Estimates for ideal, clean interfaces

- P63/mmc AlTi4N3(0001) on Fd-3m LuRh2(111): surrogate r²SCAN+rVV10 work of separation per unit area 5.5 J/m²
- P63/mmc Mo2GaC(0001) on P63/mmc Cd(10-11): surrogate r²SCAN+rVV10 work of separation per unit area 3.1 J/m²
- cubic neodymium monoselenide (100)/hexagonal palladium monotelluride (10-10) interface: surrogate r²SCAN+rVV10 work of separation per unit area 1.2 J/m²
- tetragonal V3B2(110)/tungsten(110) (Im-3m) interface: surrogate r²SCAN+rVV10 work of separation per unit area 5.7 J/m²
- Fd-3m LaPt2(100) on Pm-3m SrTiO3(100): surrogate r²SCAN+rVV10 (remark: this method failed a lab check: work of separation) work of separation per unit area 2.9 J/m²
- cubic gallium arsenide (110)/cubic Ca3BiN(110) interface: surrogate r²SCAN+rVV10 work of separation per unit area 0.8 J/m²
- P4/nmm HfSiS(001) on Pm-3m LuPd(100): surrogate r²SCAN+rVV10 work of separation per unit area 2.4 J/m²
- orthorhombic barium magnesium fluoride (010)/rhombohedral strontium nitride bromide (10-14) interface: surrogate r²SCAN+rVV10 work of separation per unit area 0.7 J/m²
- tetragonal titanium diantimonide (110)/rhombohedral Ba3P2O8(0001) interface: surrogate r²SCAN+rVV10 (remark: this method failed a lab check: work of separation) work of separation per unit area 0.5 J/m²
- Ag(111) on SrVO3(110) (cubic perovskite structure): surrogate r²SCAN+rVV10 (remark: this method has passed no lab check, and failed one on pairs that react) interface separation energy 0.8 J/m²
- orthorhombic Ti6Ge5(110)/cubic vanadium(100) interface: surrogate r²SCAN+rVV10 work of separation per unit area 4.3 J/m²
- Pm-3m TmAu(110) on Fm-3m MgO(100): surrogate r²SCAN+rVV10 (remark: this method failed a lab check: work of separation) work of separation per unit area 0.9 J/m²
- orthorhombic Y4C5(100)/orthorhombic calcium hydride (001) interface: surrogate r²SCAN+rVV10 (remark: this method failed a lab check: work of separation) work of separation per unit area 1.4 J/m²
- orthorhombic sodium tetrafluoroaluminate (010)/rhombohedral sodium nitrate (10-11) interface: surrogate r²SCAN+rVV10 work of separation per unit area 0.4 J/m²
- rhombohedral RbLuO2(10-14)/orthorhombic ScAlN2(010) [wurtzite (10-10)] interface: surrogate r²SCAN+rVV10 work of separation per unit area 1.3 J/m²
- cubic argon(111)/tetragonal hafnium oxide (001) interface: surrogate r²SCAN+rVV10 work of separation per unit area 0.2 J/m²
- orthorhombic copper diselenide (001)/tetragonal TaNi2(110) interface: surrogate r²SCAN+rVV10 work of separation per unit area 3.2 J/m²
- hexagonal titanium(0001)/trigonal SrMg2N2(10-11) interface: surrogate r²SCAN+rVV10 (remark: this method failed a lab check: work of separation) work of separation per unit area 1.6 J/m²
- cubic uranium trioxide (100)/cubic barium zirconate (100) interface: surrogate r²SCAN+rVV10 work of separation per unit area 1.6 J/m²
- hexagonal AuSn(10-11)/cubic holmium monotelluride (100) interface: surrogate r²SCAN+rVV10 work of separation per unit area 1.5 J/m²
- orthorhombic Pd2B(101)/hexagonal Ta4AlC3(0001) interface: surrogate r²SCAN+rVV10 work of separation per unit area 4.5 J/m²
- cubic ruthenium ditelluride (100)/hexagonal lanthanum bromide (11-20) interface: surrogate r²SCAN+rVV10 work of separation per unit area 0.5 J/m²
- cubic LuIr2(111)/tetragonal CoPt(001) interface: surrogate r²SCAN+rVV10 work of separation per unit area 4.5 J/m²
- tetragonal Hf3Si2(100)/cubic germanium(100) interface: surrogate r²SCAN+rVV10 (remark: this method failed a lab check: work of separation) work of separation per unit area 2.8 J/m²
- Fm-3m Rh2P(100) on I-42m Zr3GeO8(001): surrogate r²SCAN+rVV10 (remark: this method failed a lab check: work of separation) work of separation per unit area 1.8 J/m²
- cubic nickel(111)/trigonal zirconium ditelluride (0001) interface: surrogate r²SCAN+rVV10 work of separation per unit area 1.4 J/m²
- trigonal platinum diselenide (0001)/hexagonal erbium(0001) interface: surrogate r²SCAN+rVV10 work of separation per unit area 2.8 J/m²
- cubic lanthanum antimonide (100)/cubic Ca3PN(110) interface: surrogate r²SCAN+rVV10 (remark: this method failed a lab check: work of separation) work of separation per unit area 0.6 J/m²
- Pbam Ru5Si3(010) on Pnnm Ti2Se(010): surrogate r²SCAN+rVV10 work of separation per unit area 4.1 J/m²
- cubic tantalum(110)/rhombohedral MgB9N(0001) interface: surrogate r²SCAN+rVV10 (remark: this method failed a lab check: work of separation) work of separation per unit area 3.9 J/m²
- trigonal Sb2Te(0001)/hexagonal SrAgP(10-12) interface: surrogate r²SCAN+rVV10 (remark: this method failed a lab check: work of separation) work of separation per unit area 0.7 J/m²
- cubic Nb3Al2C(100)/hexagonal beryllium(10-10) interface: surrogate r²SCAN+rVV10 work of separation per unit area 3.5 J/m²